Values estimated by a neural network for materials that may not exist.

According to ML-DFT-r2SCAN, La2Rh12Sb7 in P-3 has an ωp of 2.17 eV.

According to ML-DFT-r2SCAN, Mg3Cu2Si2 in Pbcm, #57 has an ωp of 3.50 eV.

According to ML-DFT-r2SCAN, Ba12AgBiPd2Au4 in C2, #5 has an ωp of 1.42 eV.

At the ML-DFT-r2SCAN level, TiMn3AlAsPd in R3m, #160 shows an ωp of 2.31 eV.

According to ML-DFT-r2SCAN, TbCu6Al6 in Immm, #71 has an ωp of 5.07 eV.

At the ML-DFT-r2SCAN level, Na2Cu3ZnB4 in P-4m2, #115 shows an ωp of 4.80 eV.

At the ML-DFT-r2SCAN level, CaAu5Ga in I-4m2, #119 shows an ωp of 4.82 eV.

According to ML-DFT-r2SCAN, Ti3Pt2Ra in Cmmm, #65 has an ωp of 2.90 eV.

According to ML-r2SCAN+rVV10, Y4SnSe2 in Cmcm has an ωp of 2.22 eV.

At the ML-DFT-r2SCAN level, Na3Sc2SnPd6Au2 in Amm2, #38 shows an ωp of 3.81 eV.

At the ML-DFT-r2SCAN level, Lu5Si30Ni2Sn3Sb19 in P-31m, #162 shows an ωp of 1.54 eV.

At the ML-DFT-r2SCAN level, TiMn4Al in F-43m, #216 shows an ωp of 2.38 eV.

At the ML-DFT-r2SCAN level, La8Ir4Pt in C2/m, #12 shows an ωp of 2.39 eV.

At the ML-DFT-r2SCAN level, Ni2Rh3Pt3 in Im-3m, #229 shows an ωp of 6.44 eV.

At the ML-DFT-r2SCAN level, Li3MgCu2 in P4/mmm, #123 shows an ωp of 7.20 eV.

According to ML-DFT-r2SCAN, Hf3Pd2Ti3 in P-62m, #189 has an ωp of 2.46 eV.